interface of InGaAs (In fraction 0.4375) with GaAs, strained to InAs (001) | ML-HSE06 + spin-orbit coupling (remark: this method failed a lab check) | VBO (In0.4375Ga0.5625As − GaAs) -0.14 eV
interface of GaAsSb (Sb fraction 0.125) with AlAsSb (Sb fraction 0.4375), strained to GaAs (110) | ML-HSE06 + spin-orbit coupling (remark: this method failed a lab check) | VBO (GaAs0.875Sb0.125 − AlAs0.5625Sb0.4375) 0.05 eV
InAs/AlAs0.6875Sb0.3125 on InP(001) | ML-HSE06 + spin-orbit coupling (remark: this method failed a lab check) | VBO (InAs − AlAs0.6875Sb0.3125) 0.25 eV
interface of InGaAs (In fraction 0.3125) with InGaP (In fraction 0.625), strained to GaAs (001) | ML-HSE06 + spin-orbit coupling (remark: this method failed a lab check) | VBO (In0.3125Ga0.6875As − In0.625Ga0.375P) 0.55 eV
interface of InGaAs (In fraction 0.8125) with In0.6875Al0.3125As0.625P0.375, strained to InP (001) | ML-HSE06 + spin-orbit coupling (remark: this method failed a lab check) | VBO (In0.8125Ga0.1875As − In0.6875Al0.3125As0.625P0.375) 0.38 eV
interface of AlAsSb (Sb fraction 0.625) with InAs0.5P0.25Sb0.25, strained to InAs (001) | ML-HSE06 + spin-orbit coupling (remark: this method failed a lab check) | VBO (AlAs0.375Sb0.625 − InAs0.5P0.25Sb0.25) -0.13 eV
interface of InAlAs (In fraction 0.8125) with InAlAs (In fraction 0.375), strained to In0.5Al0.5Sb (001) | ML-HSE06 + spin-orbit coupling (remark: this method failed a lab check) | VBO (In0.8125Al0.1875As − In0.375Al0.625As) 0.04 eV
In0.1875Al0.4375Ga0.375As/GaAs0.6875P0.3125 on InP(001) | ML-HSE06 + spin-orbit coupling (remark: this method failed a lab check) | VBO (In0.1875Al0.4375Ga0.375As − GaAs0.6875P0.3125) -0.26 eV
interface of AlSb with AlAs, strained to GaSb (001) | ML-HSE06 + spin-orbit coupling (remark: this method failed a lab check) | VBO (AlSb − AlAs) 0.43 eV
In0.0625Al0.9375As/In0.125Al0.625Ga0.25As0.5Sb0.5 on InP(001) | ML-HSE06 + spin-orbit coupling (remark: this method failed a lab check) | VBO (In0.0625Al0.9375As − In0.125Al0.625Ga0.25As0.5Sb0.5) -0.55 eV
interface of GaP with GaAs, strained to GaAs (001) | ML-HSE06 + spin-orbit coupling (remark: this method failed a lab check) | VBO (GaP − GaAs) -0.28 eV
interface of AlAsP (P fraction 0.125) with GaAs, strained to GaAs0.875P0.125 (001) | ML-HSE06 + spin-orbit coupling (remark: this method failed a lab check) | VBO (AlAs0.875P0.125 − GaAs) -0.66 eV